Neural-network predictions for possibly hypothetical materials (not first-principles results):

ML-r2SCAN gives La5MgCo2Ge6Pt (C2/m) a width of hyperbolic range of 0.000 eV.